Machine-learned estimates follow: all values approximate what the named method would give, and none is a calculation or measurement. Some random noise has been added.

For one Ag atom in place of a host La atom immediately neighbouring an interstitial Ni atom in hexagonal La2O3, the ML-predicted HSE06 complex binding energy (sum of the two neutral formation energies minus that of the neutral pair) is about 4.8 eV.
The ML-predicted HSE06 data give the binding energy (separated minus paired, all defects neutral) for C on the Ga sublattice immediately neighbouring the H-on-P substitution in zinc-blende GaP as about 2.2 eV.
For the neutral-pair binding energy (positive when the pair is more stable than its separate neutral parts) of the 1NN complex of Y on the Zn sublattice with Au substituting for Zn in zinc-blende ZnS, ML-predicted HSE06 yields 3.5 eV.
ML-predicted HSE06 | monoclinic ZrO2 containing one S atom in an interstitial position and an extra Cl atom between lattice sites as nearest neighbours | neutral-pair binding energy (positive when the pair is more stable than its separate neutral parts) | 1.5 eV
If you need the neutral-pair binding energy (positive when the pair is more stable than its separate neutral parts) for the 1NN complex of a single Ca atom replacing B with Bi at a site normally held by N in bulk hexagonal BN, ML-predicted HSE06 gives 3.88 eV.
This section concerns N on the O sublattice in the first coordination shell of P occupying one O site in La2O3 (P-3m1), whose binding energy (neutral pair relative to its separate neutral parts, positive if bound) in ML-predicted HSE06 is 0.33 eV.
At the ML-predicted HSE06 level, the pair binding strength (energy by which the neutral pair lies below its separate neutral constituents) for an extra Sc atom between lattice sites and the N interstitial on neighbouring sites in TiO2 (I41/amd) is about 3.5 eV.
When the Ga_Si substitutional defect paired with O on the C sublattice at nearest-neighbour distance in SiC (F-43m) is treated with ML-predicted HSE06, the neutral-pair binding energy (positive when the pair is more stable than its separate neutral parts) is 3.1 eV.
